Estimates, from a fitted model

# ML-estimated bandgap [electron volts]; ML-estimated dielectric constant; ML-estimated Debye temperature θ_D [K]; ML-estimated thermal conductivity κ [W/(cm K)]
CsEuAsS4: 1.6, 10.9, 172, 0.0099
gallium oxide GaO<sub>2</sub>: 4.3, 10.4, 580, 0.139
N2CdGe: 2.2, 11.1, 460, 0.210
Sn<sub>2</sub>SbSe<sub>0.89</sub>S<sub>1.11</sub>I<sub>3</sub>: 1.6, 37.1, 144, 0.00462
Rb<sub>0.85</sub>K<sub>0.15</sub>BrO<sub>3</sub>: 5.3, 6.6, 220, 0.0091
rubidium strontium manganese nitride RbSr<sub>3</sub>MnN<sub>3</sub>: 0.9, 14.9, 253, 0.0145
CdIn<sub>2</sub>Te<sub>3.95</sub>S<sub>0.05</sub>: 1.3, 11.8, 161, 0.0114
PbCu<sub>1.2</sub>Ag<sub>0.8</sub>SiS<sub>4</sub>: 2.0, 16.3, 239, 0.00445
SrSbSe<sub>3</sub>: 1.3, 27.4, 193, 0.0063
MgCa<sub>2</sub>LiSrN<sub>3</sub>: 2.4, 17.0, 448, 0.0269
CsTa2.95Sb0.05Se2O12: 3.9, 31.7, 302, 0.0201
Ga<sub>2</sub>Ca<sub>9</sub>C<sub>4</sub>F<sub>8</sub>: 2.1, 11.2, 449, 0.0234
AgNbS<sub>2</sub>O<sub>7</sub>: 3.0, 16.3, 326, 0.0139
Fe<sub>2</sub>Ba<sub>3</sub>P<sub>6</sub>H<sub>6</sub>S<sub>18</sub> (R-3, #148): 2.2, 8.9, 234, 0.0130
Cs<sub>0.85</sub>K<sub>0.15</sub>H<sub>3</sub>Se<sub>2</sub>O<sub>6</sub>: 4.8, 7.4, 219, 0.0102
Sr<sub>2</sub>GeTe<sub>2</sub>Se<sub>2</sub>: 1.3, 12.3, 185, 0.0075
YSbS<sub>4</sub> (Ibam, #72): 1.8, 15.8, 257, 0.0172
CaS<sub>0.4</sub>Se<sub>0.6</sub>: 4.0, 10.0, 358, 0.075
cesium gallium mercury selenide CsGaHgSe<sub>3</sub>: 2.3, 10.6, 140, 0.00452
ErTlSb6Se3S9: 1.3, 60, 198, 0.0066
Mg<sub>2</sub>Ba<sub>0.5</sub>Mn<sub>0.5</sub>TeO<sub>6</sub>: 3.1, 11.4, 486, 0.0271
SnRb<sub>2</sub>I<sub>5</sub>Cl (Fm-3m, #225): 1.5, 8.6, 107, 0.00422
FePSe<sub>4</sub>: 1.3, 10.5, 194, 0.0356
GdGa0.2In2.8S6: 1.5, 20.7, 264, 0.0098
RbBa<sub>2</sub>P<sub>4.96</sub>V<sub>0.04</sub>O<sub>15</sub>: 4.6, 7.0, 348, 0.0153
potassium gallium bismuth oxide K<sub>2</sub>GaBi<sub>5</sub>O<sub>10</sub>: 2.7, 22.7, 233, 0.0095
BiGaSeO<sub>6</sub>: 3.6, 26.3, 406, 0.0358
Ba<sub>3</sub>B<sub>2</sub>P<sub>4</sub>O<sub>16</sub>: 7.7, 7.4, 426, 0.0226
Zn0.73Cd0.27S: 3.2, 8.5, 300, 0.055
BeCu4Ge2Se6: 1.2, 12.4, 272, 0.0174
manganese bismuth iridium oxide MnBi<sub>1.94</sub>Ir<sub>0.06</sub>O<sub>4</sub>: 2.0, 19.3, 240, 0.0182
strontium cerium thallium selenide SrCeTlSe<sub>3</sub>: 1.9, 15.8, 187, 0.0089